# Learned estimates of DFT results for real and hypothetical materials (not first-principles results)

When amorphous 84.3SnO$_2$–12.4Ga$_2$O$_3$–3.4ZrO$_2$ (mol%) is calculated with ML-r²SCAN+rVV10 (remark: a learned potential made the glass), the mass density is 6.34 g/cc. When interstitial tin (Sn$_{\mathrm{i}}$) in SnHfF$_6$ in P2/c is calculated with ML-DD-RSH-CAM (remark: further charges may be stable), the ε(0/-) − E$_v$ is 4.89 eV. We ran an ML model of a dielectric-dependent hybrid + spin-orbit coupling on the β-Al$_{0.5}$In$_{0.25}$Ga$_{1.25}$O$_3$–β-(Al$_{0.375}$Ga$_{0.625}$)$_2$O$_3$ heterointerface grown on β-Al$_{0.75}$In$_{0.25}$GaO$_3$(010) (remark: this method failed a lab check) and found that its valence band lineup (first layer measured from the second layer) is 0.08 eV. We ran ML-r2SCAN on the (51-2) surface of InZr3N5 in C2/m and found that its ionisation energy is 4.73 eV. When ZrRu(110) grown on WC(10$\bar{1}$1), coincidence cell 4 is calculated with ML-r²SCAN+rVV10 (remark: this method failed a lab check), the work of separation is 4.55 J m⁻². We ran ML-r²SCAN+rVV10 on Pnma SrIn2O4(100) on Fd-3m Y2Ti2O7(100) (remark: this method failed a lab check) and found that its work of separation is 2.10 J m⁻². When K(110) on Al2O3(11−20) (corundum structure) is calculated with ML-r²SCAN+rVV10 with HSE06 band edges, the electron injection barrier is 2.00 eV. When 1L Sb$_2$Te$_3$ supported on NiAl(110) is calculated with ML-r²SCAN+rVV10 with HSE06 band edges (remark: this method failed a lab check), the electron injection barrier is -0.26 eV. We ran ML-r2SCAN on a neutral nitrogen-site vacancy (V$_{\mathrm{N}}$) in Fe$_3$GeN in P$\bar{4}$m2 (μ_N at the N-rich limit) and found that its defect formation energy is 0.74 eV. We ran ML-r2SCAN on the crystalline HfN–a-HfO$_2$ interface (remark: a learned potential made the glass; this method failed a lab check) and found that its gate electrode EWF is 3.55 eV. When ZrGe$_5$Bi$_{12}$Te$_{10}$Pt$_9$ in P$\bar{6}$m2 is calculated with ML-r²SCAN+rVV10, the enthalpy of formation is -0.32 eV atom⁻¹. We ran ML-r²SCAN with HSE06 band edges on LaSn$_3$/6H-SiC(000$\bar{1}$) (remark: this method failed a lab check) and found that its electron injection barrier is 2.27 eV.